Values estimated by a neural network for real and hypothetical materials (not first-principles results):

According to ML-r2SCAN shifted to the HSE06 gap, Al2B2H2O18P4Sc2 (P2_1/c, monoclinic) has a birefringence at 589 nm of 0.03. According to ML-r2SCAN+rVV10 shifted to the HSE06 gap, Br6LaMnTl (P-31c, trigonal) has a Abbe number of 24. At the ML-r²SCAN level, Co2Sc2Zn3 (P2_12_12, orthorhombic) shows a transverse sound speed of 2.6 km/s. According to ML-r2SCAN+U, LiMgAsO4 (Pnma) (at 300 K) has a lattice thermal conductivity in 100 nm grains of 2.8 W/(m K). At the ML-r2SCAN+rVV10 and r2SCAN level, Au2Bi2Mg2P2Se8Te5 (P-1, triclinic) shows a strongest infrared line of 382 cm-1. According to ML-r2SCAN+rVV10 with HSE06 band edges, orthorhombic Ag3Sn (001)/rhombohedral MoS2 (0001) (remark: this method failed a lab check) has a hole barrier of 1.0 eV. According to ML-r2SCAN+rVV10 shifted to the HSE06 gap, C9H15CoBrO7P2 (Cc, monoclinic) has a birefringence at 589 nm of 0.06. According to ML-HSE06, O8SiZr3 (P-43m, cubic) has a refractive index of 2.1. At the ML-r2SCAN+rVV10 level, ScMg3Pd4BiTe3 (P-43m) shows a magnetic moment of 0.00 μB per atom. According to ML-r²SCAN, Sr2Au (Pnnm) has a hydrostatic bulk modulus of 23 GPa. According to ML-r2SCAN+rVV10, MnS3Sr2 (Pmn2_1, orthorhombic) has a mean sound speed of 3.0 km/s. At the ML-r²SCAN level, CLa2MnZn (P4/mmm, tetragonal) shows a reflectance (633 nm) of 53 %. According to ML-r²SCAN, BeN2Zr4 (Cmcm, orthorhombic) has an elastic constant (C33) of 326 GPa. At the ML-r2SCAN+U level, CuF8Mn3 (C2/m, monoclinic) shows a lead of parallel spins over the best other order of -17 meV per magnetic atom. At the ML-r²SCAN level, BaSr4Y (P4/mmm, tetragonal) shows a permittivity at 633 nm (ε2) of 7. According to ML-r2SCAN+rVV10, Y4HgTe3 (Cmmm) has a states at the Fermi level of 0.33 per eV per atom. At the ML-r²SCAN level, La2O4Pt (I4/mmm, tetragonal) shows a volume of 15 Å³ per atom. At the ML-r²SCAN level, KO2Sb (R-3m, rhombohedral) shows a vibrational free energy (298 K) of 3 meV/atom. According to ML-r2SCAN+rVV10, Ag3Te4V (P-43m, cubic) (calculated at 300 K) has a lattice thermal diffusivity of 1.4 mm²/s. According to ML-r²SCAN, Cu5Fe3La2Si6Th3 (Pmm2, orthorhombic) has a largest spin moment within a sphere of 2.5 μB. At the ML-HSE06 level, C6H3FrAl2O6 (P-1, triclinic) shows a predicted least direct gap of 5.1 eV. According to ML-r²SCAN, CuDyN2 (P4/nmm, tetragonal) has a reflectance (650 nm) of 41 %. According to ML-r2SCAN shifted to the HSE06 gap, CsF12In2LiRb4 (P2_1/c, monoclinic) has a Abbe number of 89. At the ML-r²SCAN level, ordered Mg2In2.5Al0.5 (P4/m, tetragonal) shows an elastic constant (C44) of 15 GPa.